Estimates for ideal, clean interfaces

compound	method	remark	work of separation [J/m²]
Cmcm HfGe2(010) on Pm-3m Sr3SnO(100)	ML-estimated r2SCAN+rVV10	-	2.05
hexagonal TaB$_{2}$(10$\bar{1}$1)/hexagonal Tm(0001)	ML-estimated r2SCAN+rVV10	-	3.57
hexagonal NdGa$_{2}$(0001)/bcc Nb(110)	ML-estimated r2SCAN+rVV10	-	3.29
pyrite-type PdAs$_{2}$(100)/body-centered tetragonal In(001)	ML-estimated r2SCAN+rVV10	-	1.38
Fm-3m Ir(110) on Ibam Ti6Ge5(010)	ML-estimated r2SCAN+rVV10	-	5.7
fcc Au(110)/cubic ScF$_{3}$(100)	ML-estimated r2SCAN+rVV10	this method failed a lab check: work of separation	0.45
cubic Nb$_{3}$Sn(100)/monoclinic Ni$_{3}$Sn$_{4}$(20$\bar{1}$)	ML-estimated r2SCAN+rVV10	-	3.19
fcc Ag(100)/hexagonal K$_{3}$P(10$\bar{1}$0)	ML-estimated r2SCAN+rVV10	this method failed a lab check: work of separation	0.48
Pm-3m FeRh(111) on C2/m CoGe(100)	ML-estimated r2SCAN+rVV10	-	4.05
hexagonal VP(10$\bar{1}$0)/monoclinic Co$_{2}$Al$_{9}$(001)	ML-estimated r2SCAN+rVV10	-	2.94
ZrSi2-type HfGe$_{2}$(001)/orthorhombic LaGaO$_{3}$(001)	ML-estimated r2SCAN+rVV10	this method failed a lab check: work of separation	1.3
tetragonal InGaP$_{2}$(100) [zincblende (110)]/orthorhombic SrHfO$_{3}$(001)	ML-estimated r2SCAN+rVV10	-	1.36